Surrogate-model predictions

P-3m1 HfTe2(0001) on P-3m1 ZrTe2(0001)
functional: ML-predicted r2SCAN+rVV10
work of separation W_sep: 0.34 J m-2

Pm-3m LaPb3(110) on F-43m BN(110)
functional: ML-predicted r2SCAN+rVV10
remark: this method failed a lab check: work of separation
work of separation W_sep: 1.02 J m-2

Fm-3m Au(100) on Cmcm Fe3Al2Si4(001)
functional: ML-predicted r2SCAN+rVV10
work of separation W_sep: 2.94 J m-2

film of Pt(001) on YB2(10−11) (aluminium diboride structure)
functional: ML-predicted r2SCAN+rVV10
remark: this method has passed no lab check, and failed one on pairs that react
work of separation W_sep: 4.41 J m-2

I4/mmm Pa(110) on F-43m AlSb(111)A
functional: ML-predicted r2SCAN+rVV10
remark: this method failed a lab check: work of separation
work of separation W_sep: 2.24 J m-2

TaB2(10-11) (P6/mmm) covered by ScSi(111) (Cmcm)
functional: ML-predicted r2SCAN+rVV10
work of separation W_sep: 2.69 J m-2

CaCl2(110) (Pnnm) covered by Zn(10-10) (P63/mmc)
functional: ML-predicted r2SCAN+rVV10
remark: this method failed a lab check: work of separation
work of separation W_sep: 0.26 J m-2

film of Pb(001) on SiO2(001) (α-cristobalite structure)
functional: ML-predicted r2SCAN+rVV10
remark: this method failed a lab check: a work of adhesion's change between two substrates
work of separation W_sep: 0.8 J m-2

K(110) on CaTiO3(001) (orthorhombic perovskite structure)
functional: ML-predicted r2SCAN+rVV10
remark: this method failed a lab check: a work of adhesion's change between two substrates
work of separation W_sep: 0.65 J m-2

GdInO3(10-10) (P63cm) covered by HfN(100) (Fm-3m)
functional: ML-predicted r2SCAN+rVV10
remark: this method failed a lab check: work of separation
work of separation W_sep: 2.35 J m-2

Ca2Ge(001) (Pnma) covered by MoP2(010) (Cmc21)
functional: ML-predicted r2SCAN+rVV10
remark: this method failed a lab check: work of separation
work of separation W_sep: 1.5 J m-2

film of Be(0001) on MoC(10−10) (tungsten carbide structure)
functional: ML-predicted r2SCAN+rVV10
remark: this method has passed no lab check, and failed one on pairs that react
work of separation W_sep: 4.48 J m-2

Ir4Si5(10-1) (P21/m) covered by Li(110) (Im-3m)
functional: ML-predicted r2SCAN+rVV10
work of separation W_sep: 2.46 J m-2

CuAlTe2(001) (I-42d) covered by SrZrO3(010) (Pnma)
functional: ML-predicted r2SCAN+rVV10
work of separation W_sep: 0.68 J m-2

CrO2(100) (P42/mnm) covered by Al(111) (Fm-3m)
functional: ML-predicted r2SCAN+rVV10
work of separation W_sep: 2.53 J m-2

NaHoS2(10-14) (R-3m) covered by PaAs2(001) (P4/nmm)
functional: ML-predicted r2SCAN+rVV10
remark: this method failed a lab check: work of separation
work of separation W_sep: 1.06 J m-2

Ti2InN(0001) (P63/mmc) covered by CoSi(100) (P213)
functional: ML-predicted r2SCAN+rVV10
work of separation W_sep: 4.62 J m-2

Li2AgSb(100) (F-43m) covered by ScNi2(100) (Fd-3m)
functional: ML-predicted r2SCAN+rVV10
remark: this method failed a lab check: work of separation
work of separation W_sep: 2.02 J m-2

P63/mcm Hf5Al3N(10-10) on I4/mmm TiH2(101)
functional: ML-predicted r2SCAN+rVV10
work of separation W_sep: 2.51 J m-2

NiSb2(010) (Pnnm) covered by YB2(10-11) (P6/mmm)
functional: ML-predicted r2SCAN+rVV10
work of separation W_sep: 1.7 J m-2

MoO3(100) (Pnma) covered by Zr5Te6(10-10) (P-3m1)
functional: ML-predicted r2SCAN+rVV10
remark: this method failed a lab check: work of separation
work of separation W_sep: 1.61 J m-2

PtCoO2(0001) (R-3m) covered by ScB12(110) (Fm-3m)
functional: ML-predicted r2SCAN+rVV10
work of separation W_sep: 5.8 J m-2

La(001) on Mo5Si3(101) (W5Si3 structure)
functional: ML-predicted r2SCAN+rVV10
remark: this method has passed no lab check, and failed one on pairs that react
work of separation W_sep: 3.29 J m-2

SmSF(001) (P4/nmm) covered by HfC(100) (Fm-3m)
functional: ML-predicted r2SCAN+rVV10
remark: this method failed a lab check: work of separation
work of separation W_sep: 0.93 J m-2